| Formula | Symmetry | Case | Functional | Remark | Result |
|---|---|---|---|---|---|
| Si(111) covered by W₂B | - | - | ML-DFT (r2SCAN) | - | interfacial energy γ 1.6 J/m^2 |
| β-Ga₂O₃(100) covered by Yb₃Ge₅ | - | - | ML-r²SCAN with HSE06 band edges | this method failed a lab check | n-type barrier height 0.1 eV |
| AsCd₃I₃ | P2₁/m | - | ML-r²SCAN+rVV10 | - | E_form -0.5 eV/atom |
| Sc5P | Cmmm | (110) surface | ML-DFT (r2SCAN) | - | surface energy γ 1.2 J/m^2 |